ML-r²SCAN+rVV10 predicts that CeCoGe3 (I4mm, no. 107) has a bulk modulus of 108 GPa.